# ML estimates for materials that may not exist (not first-principles results)

| crystal | theory | remark | static relative permittivity εr |
|---|---|---|---|
| amorphous In67Te21Nb12 oxide | ML-r2SCAN meta-GGA | a learned potential made the glass | 18 |